Predictions of a model fitted to DFT for possibly hypothetical materials (not calculations)

[ML-HSE] monoclinic ZrFe2P12 (C2/c), P vacancy (remark: further charges may be stable): transition level above valence band (0/-1) = 0.77 eV
[ML-HSE] monoclinic Cs2TiGe3O9 (C2): predicted band gap = 5.23 eV